KRbSr2CdAs3 (Cc) | ML-r2SCAN | electronic contribution to the dielectric constant from r2SCAN: 7.57
Li2BiSe3 (P-1) | ML-r2SCAN and r2SCAN+rVV10 | ε_inf: 8.3
Ba3Ni3PdO8 (R-3) | ML-HSE06 | ε_inf: 4.79
NaBaAsO4 (P21) | ML-r2SCAN | electronic contribution to the dielectric constant from r2SCAN: 2.81